Neural-network predictions for known or invented materials (not simulated directly)

ML-HSE06 with spin–orbit coupling gives In0.625Al0.1875Ga0.1875As/In0.1875Ga0.8125As0.8125P0.1875 on In0.375Al0.625As(001) (remark: this method failed a lab check) an electron barrier from the first layer into the second of 0.10 eV. ML-HSE06 with spin–orbit coupling gives an InAsP (P fraction 0.875)/Zn$_{0.25}$Cd$_{0.125}$Mg$_{0.625}$Se heterostructure, pseudomorphic on InP(001) (remark: this method failed a lab check) an electron barrier from the first layer into the second of 0.55 eV.